Estimates, from a fitted model

Key facts about LiC2N3
• ML-estimated energy gap: 5.19 eV
# ML-estimated volume modulus of Pnma NaGdSnO4: 98 GPa
The ML-estimated band gap of LiBiSe2, for what it's worth, is 0.35 electronvolts.
OK so Mn4P2O9 has an ML-estimated band gap of 4.19 eV.